ML estimates for materials that may not exist.

| crystal | space group | system | functional | result |
|---|---|---|---|---|
| Ca₂Cu₂Ga | Immm | - | ML-PBEsol | resistivity at 300 K 19 μΩ cm |
| calcium metagermanate | Pnma | (210) slab | ML-PBEsol | surface energy 1.2 J/m² |
| Se | P63/mmc | dilute Pt solute | ML-r2SCAN+rVV10 | heat of solution from its element -0.6 eV |
| YZr2CuSi6Ni4 | P1 | - | ML-r2SCAN | plasma frequency 2.9 eV |